Ba2ClLuS3 [No. 129] by ML-r2SCAN + spin-orbit coupling → spin-splitting parameter α of the valence band 0.000 eV Å
AgBaClTe [No. 129] by ML-r2SCAN + spin-orbit coupling → spin-splitting parameter α of the valence band 0.000 eV Å
C2H8Hf2N8Al8 [C2/c] by ML-r2SCAN + spin-orbit coupling → spin-splitting parameter α of the valence band 0.000 eV Å
N3PTe6Y8 [No. 12] by ML-r2SCAN + spin-orbit coupling → spin-splitting parameter α of the valence band 0.000 eV Å